{"compound": "C15H13N3O2Tc", "space_group": "P-1, No. 2", "method": "ML-r2SCAN+rVV10 shifted to the HSE06 gap", "birefringence at long wavelengths": 0.3}
{"compound": "La2 Mg1 Se5 Zn1", "space_group": "Cmc21, No. 36", "method": "ML-r2SCAN shifted to the HSE06 gap", "birefringence at long wavelengths": 0.03}
{"compound": "Ge1 Ra3 Te4", "space_group": "Pm, No. 6", "method": "ML-r2SCAN+rVV10 shifted to the HSE06 gap", "birefringence at long wavelengths": 0.26}
{"compound": "I4 Na2 O20 U3", "space_group": "P-1, No. 2", "method": "ML-r2SCAN shifted to the HSE06 gap", "birefringence at long wavelengths": 0.14}
{"compound": "C22H12Cl8Nb6NiO2", "space_group": "P-1, No. 2", "method": "ML-r2SCAN+rVV10 shifted to the HSE06 gap", "birefringence at long wavelengths": 0.25}
{"compound": "Ac2 Cu1 O4", "space_group": "P4/nmm, No. 129", "method": "ML-r2SCAN+U shifted to the HSE06 gap", "birefringence at long wavelengths": 0.3}
{"compound": "C9H12MgN2O7", "space_group": "P-1, No. 2", "method": "ML-r2SCAN+rVV10 shifted to the HSE06 gap", "birefringence at long wavelengths": 0.3}
{"compound": "In3 La2 P5 S20", "space_group": "R32, No. 155", "method": "ML-r2SCAN+rVV10 shifted to the HSE06 gap", "birefringence at long wavelengths": 0.05}
{"compound": "F3 In1 Se1 Sr1", "space_group": "C2/m, No. 12", "method": "ML-r2SCAN+rVV10 shifted to the HSE06 gap", "birefringence at long wavelengths": 0.20}
{"compound": "K3LiTm2Te6", "space_group": "C2/m", "method": "ML-r2SCAN+rVV10 shifted to the HSE06 gap", "birefringence at long wavelengths": 0.5}
{"compound": "Ba1 Ce1 Cl6", "space_group": "R3m, No. 160", "method": "ML-r2SCAN+rVV10 shifted to the HSE06 gap", "birefringence at long wavelengths": 0.03}
{"compound": "KSbP2S6", "space_group": "P2", "method": "ML-r2SCAN shifted to the HSE06 gap", "birefringence at long wavelengths": 0.19}
{"compound": "Br8 Cl16 K8 Pu3 Ru1", "space_group": "I4/mmm, No. 139", "method": "ML-r2SCAN+rVV10 shifted to the HSE06 gap", "birefringence at long wavelengths": 0.07}
{"compound": "Ag1 Cl2 Rb1", "space_group": "I4/mcm, No. 140", "method": "ML-r2SCAN shifted to the HSE06 gap with spin–orbit coupling", "birefringence at long wavelengths": 0.04}
{"compound": "Cd1 H6 Ir4 N8", "space_group": "P21/c, No. 14", "method": "ML-r2SCAN+rVV10 shifted to the HSE06 gap", "birefringence at long wavelengths": 0.3}
{"compound": "Cl10 Co1 Y6", "space_group": "P-1, No. 2", "method": "ML-r2SCAN+rVV10 shifted to the HSE06 gap", "birefringence at long wavelengths": 0.23}
{"compound": "As2 Na1 Rb1 Sn2", "space_group": "P3m1, No. 156", "method": "ML-r2SCAN+rVV10 shifted to the HSE06 gap", "birefringence at long wavelengths": 0.4}
{"compound": "Ga1 O5 Pa1 Sr1", "space_group": "C2/c, No. 15", "method": "ML-r2SCAN+U shifted to the HSE06 gap", "birefringence at long wavelengths": 0.04}
{"compound": "Pd2SnO6", "space_group": "P-31m", "method": "ML-r2SCAN shifted to the HSE06 gap", "birefringence at long wavelengths": 0.4}
{"compound": "As2 S1 Se2", "space_group": "C2/m, No. 12", "method": "ML-r2SCAN+rVV10 shifted to the HSE06 gap", "birefringence at long wavelengths": 1.0}
{"compound": "Cr1 Cu1 Se3 Sr1", "space_group": "P21/m, No. 11", "method": "ML-r2SCAN shifted to the HSE06 gap", "birefringence at long wavelengths": 0.3}
{"compound": "C9H12BNO4", "space_group": "P21, No. 4", "method": "ML-r2SCAN+rVV10 shifted to the HSE06 gap", "birefringence at long wavelengths": 0.19}
{"compound": "H9 In2 K3", "space_group": "P63/mmc, No. 194", "method": "ML-r2SCAN shifted to the HSE06 gap", "birefringence at long wavelengths": 0.07}
{"compound": "B4 Cl1 H5 S8", "space_group": "P-1, No. 2", "method": "ML-r2SCAN+rVV10 shifted to the HSE06 gap", "birefringence at long wavelengths": 0.21}